Surrogate-model predictions

| compound | space group | system | functional | result |
|---|---|---|---|---|
| monoclinic HfO2 | P21/c | I on O's site next to In on Hf's site | estimated HSE06 hybrid DFT | association energy for (I_{O}–In_{Hf})•• from I_{O}••• + In_{Hf}′ (isolated defects minus complex) 1.43 eV |
| ZrSiO4 | I41/amd | P on O's site next to interstitial Cr | ML-HSE06 hybrid DFT | association energy for (P_{O}–Cr_{i})•••••••• from P_{O}••••• + Cr_{i}••• (isolated defects minus complex) -2.52 eV |